# Approximate values from a learned model for known or invented materials (not calculations)

When the (20-21) facet of Ba₃SbBO₃ (P6₃/mmc, #194) is calculated with ML-r²SCAN+rVV10, the ionization energy is 2.76 eV. We ran ML-r²SCAN on the (111) facet of C₇H₁₆N₂O₄ (P2₁, #4) and found that its ionization energy is 5.78 eV. We ran ML-r²SCAN on the (010) facet of In₂LiCsTe₂Cl₄ (C2/c, #15) and found that its ionization energy is 5.89 eV. We ran ML-r²SCAN on the (010) facet of ZnSm₂S₄ (Pnma, #62) (remark: 4f levels left out) and found that its ionization energy is 5.95 eV. We ran ML-r²SCAN+rVV10 on the (001) facet of CuYPbS₃ (Pnma, #62) and found that its ionization energy is 4.24 eV. When the (0001) facet of W₁₁TaGaSe₆S₁₈ (P6₃/mcm, #193) is calculated with ML-r²SCAN+rVV10, the ionization energy is 5.37 eV. When the (001) facet of CrOSe (C2/m, #12) is calculated with ML-r²SCAN, the ionization energy is 5.73 eV. We ran ML-r²SCAN on the (010) facet of SnZnBaSe₄ (I222, #23) and found that its ionization energy is 5.99 eV. We ran ML-GGA-PBEsol on the (041) facet of Pb₂Al₄Ta₂Se₆O₇ (Cmcm, #63) and found that its ionization energy is 5.45 eV. We ran ML-r²SCAN+rVV10 on the (102) facet of TiZn₂SiAs₄ (I-42m, #121) and found that its ionization energy is 5.16 eV. We ran ML-r²SCAN on the (10-11) facet of W₂CaCs₂O₈ (R-3m, #166) and found that its ionization energy is 5.68 eV. When the (001) facet of AmGeO₃F (C2/m, #12) is calculated with ML-r²SCAN, the ionization energy is 5.54 eV. We ran ML-r²SCAN on the (0001) facet of Ga₂SrO₄ (R-3, #148) and found that its ionization energy is 5.02 eV. We ran ML-r²SCAN+rVV10 on the (10-14) facet of ordered KI₀.₅Br₀.₅ (R-3m, #166) and found that its ionization energy is 5.86 eV. When the (110) facet of ZrTh₇N₈H₈ (C2/c, #15) is calculated with ML-r²SCAN, the ionization energy is 4.16 eV. When the (100) facet of Mo₄YNa₅O₁₆ (I4₁/a, #88) is calculated with ML-r²SCAN, the ionization energy is 6.87 eV.